Bi (01-12)–ML arsenene interface
functional: ML-r²SCAN+rVV10 with HSE06 band edges
remark: this method failed a lab check
Φ_Bn: 0.70 eV

monolayer Bi2Te3 on Ru(10-10)
functional: ML-r²SCAN+rVV10 with HSE06 band edges
remark: this method failed a lab check
Φ_Bn: -0.52 eV

TaSe2–ML WSi2N4 interface
functional: ML-r²SCAN+rVV10 with HSE06 band edges
remark: this method failed a lab check
Φ_Bn: 2.33 eV

monolayer MoSSe (S side down) on Ta2Se
functional: ML-r²SCAN+rVV10 with HSE06 band edges
remark: this method failed a lab check
Φ_Bn: 0.12 eV

monolayer SnS on TaC(100)
functional: ML-r²SCAN+rVV10 with HSE06 band edges
remark: this method failed a lab check
Φ_Bn: 0.54 eV

Sb (01-12)–ML WSe2 interface
functional: ML-r²SCAN+rVV10 with HSE06 band edges
remark: this method failed a lab check
Φ_Bn: 0.75 eV

monolayer GaSe on Bi(0001)
functional: ML-r²SCAN+rVV10 with HSE06 band edges
remark: this method failed a lab check
Φ_Bn: 0.64 eV

Sb (01-12)–ML ZrSe3 interface
functional: ML-r²SCAN+rVV10 with HSE06 band edges
remark: this method failed a lab check
Φ_Bn: 0.42 eV

Sb (0001)–ML MoTe2 interface
functional: ML-r²SCAN+rVV10 with HSE06 band edges
remark: this method failed a lab check
Φ_Bn: 0.35 eV

CuZn (110)–ML SnSe2 interface
functional: ML-r²SCAN+rVV10 with HSE06 band edges
remark: this method failed a lab check
Φ_Bn: 0.28 eV

Ir (111)–ML GeS interface
functional: ML-r²SCAN+rVV10 with HSE06 band edges
remark: this method failed a lab check
Φ_Bn: 1.02 eV

Pt (111)–ML MoSe2 interface
functional: ML-r²SCAN+rVV10 with HSE06 band edges
remark: this method failed a lab check
Φ_Bn: 1.02 eV

PtTe2–ML TiS3 interface
functional: ML-r²SCAN+rVV10 with HSE06 band edges
remark: this method failed a lab check
Φ_Bn: 0.27 eV

monolayer PdSe2 on Ag(110)
functional: ML-r²SCAN+rVV10 with HSE06 band edges
remark: this method failed a lab check
Φ_Bn: 0.69 eV

Al (111)–ML TiS3 interface
functional: ML-r²SCAN+rVV10 with HSE06 band edges
remark: this method failed a lab check
Φ_Bn: 0.16 eV

monolayer GeSe on Ga(010)
functional: ML-r²SCAN+rVV10 with HSE06 band edges
remark: this method failed a lab check
Φ_Bn: 0.94 eV